Provenance: each value below was estimated by a machine-learned model emulating the named method, and none was calculated or measured. Some random noise has been added.

The ML-r2SCAN+rVV10 functional places the separation energy per unit area (after relaxation, impurity kept on the side that minimizes the energy) for the Mg(0001)-on-ζ-Fe2N-type Mo2C(111) interface carrying B at an areal density of 4.1 nm^-2 (remark: this method has passed no lab check, and failed one on pairs that react) at 3.0 J/m².
Checked the ML-HSE06 neutral-state binding energy for an extra B atom between lattice sites adjacent to Mg occupying one Ga site in GaP (F-43m) and got about 2.2 eV.
For the Sc(0001)/bixbyite-type In2O3(110) boundary decorated with an amount of S equivalent to 0.93 ML (remark: this method failed a lab check: a work of adhesion's change between two substrates), the impurity-modified work of separation expected from ML-r2SCAN+rVV10 is 5.4 J/m2.
The pair stabilization energy (energy saved by combining two neutral defects into a neutral complex) obtained with ML-HSE06 for the first-neighbour pair formed by the Sr-on-Al substitution and an interstitial B atom in θ-Al2O3 is 6.5 eV.
Entry for Be occupying one Si site at the boundary between SiGe(001) and a film of ErSi (remark: an idealized interface): ML-r2SCAN segregation energy per atom (most stable interface position minus a position inside the semiconductor) = -1.5 eV.
According to ML-HSE06, the defect-pair binding energy for Zr at an interstitial site adjacent to an interstitial H atom in rhombohedral LaAlO3 (remark: all defects neutral) equals about 2.0 eV.
Going by ML-r2SCAN+rVV10, the relaxed work of adhesion for an overlayer of Sn(100) on ReB2(11-20) (rhenium diboride structure) with Zr at 0.92 monolayer coverage at the buried interface (remark: this method has passed no lab check, and failed one on pairs that react) should be 3.2 J/m2.
With exchange and correlation described by ML-r2SCAN+rVV10, the relaxed separation energy per unit area for an overlayer of Ag(111) on ZrO2(001) (tetragonal zirconia structure) with Cr at a coverage of 0.89 ML at the buried interface (remark: this method failed a lab check: a work of adhesion's change between two substrates) is 2.1 J/m².
According to ML-r2SCAN, the bulk-to-interface transfer energy (dopant energy at the best interface site minus that in the semiconductor) for a single O interstitial at the interface that Si(001) forms with AuCu (remark: an idealized interface) equals about -0.1 eV.
For the association energy (energy released on pairing, with all species neutral) of a vacancy on the C sublattice next to the Cd-on-Si substitution in 3C-SiC, ML-HSE06 yields about 4.31 eV.
ML-r2SCAN+rVV10 | Pd(001) deposited over 3.3e14 atoms/cm² of Cl on ZrO2(101) (tetragonal zirconia structure) (remark: this method failed a lab check: a work of adhesion's change between two substrates) | relaxed separation energy per unit area | 0.5 J/m²
